Learned estimates of DFT results for known or invented materials.

With ML-r²SCAN+rVV10 with HSE06 band edges, we obtain for monolayer ZrSe2 on Rh(111) (remark: this method failed a lab check) a barrier height Φ$_{Bn}$ of 0.41 eV.
With ML-HSE06, we obtain for tetragonal Cu$_{2}$YKO$_{4}$ (P4/mmm) a predicted E$_{g}$ of 2.39 eV.